* LiAg3Mo4As4S4 (P3m1): ML-r²SCAN+rVV10 shifted to the HSE06 gap birefringence at 589 nm 0.83
* AgCrHfS4 (P2/m): ML-r²SCAN shifted to the HSE06 gap birefringence at 589 nm 0.54
* Cs4Ag2BiSb (#187): ML-r²SCAN shifted to the HSE06 gap+SOC birefringence at 589 nm 1.10
* NpSnBr6 (#12): ML-r²SCAN shifted to the HSE06 gap+SOC birefringence at 589 nm 0.32
* C20Se2F14 (#12): ML-r²SCAN+rVV10 shifted to the HSE06 gap birefringence at 589 nm 1.10
* Er7FeCl12 (#148): ML-r²SCAN+rVV10 shifted to the HSE06 gap birefringence at 589 nm 0.45
* Ag2GeF4 (#141): ML-r²SCAN shifted to the HSE06 gap birefringence at 589 nm 0.086
* Sr2CrO4 (Pna21): ML-r²SCAN+U shifted to the HSE06 gap birefringence at 589 nm 0.031
* Zn2O(CN2) (P4/nmm): ML-r²SCAN shifted to the HSE06 gap birefringence at 589 nm 0.37
* Ca4Mg2U3N9 (#162): ML-r²SCAN shifted to the HSE06 gap birefringence at 589 nm 0.206
* Mg2ZnBi6F24 (C2/m): ML-r²SCAN shifted to the HSE06 gap birefringence at 589 nm 0.026
* Ba3AlSb3 (#64): ML-r²SCAN+rVV10 shifted to the HSE06 gap birefringence at 589 nm 0.30
* MnInSiTe3 (P21/m): ML-r²SCAN+rVV10 shifted to the HSE06 gap birefringence at 589 nm 0.74
* Rb2AgSnBr5 (#36): ML-r²SCAN+rVV10 shifted to the HSE06 gap birefringence at 589 nm 0.094
* Cd3(BTe3)P (#194): ML-r²SCAN shifted to the HSE06 gap birefringence at 589 nm 0.29
* Ca2LaPaAs4 (#10): ML-r²SCAN+rVV10 shifted to the HSE06 gap birefringence at 589 nm 0.49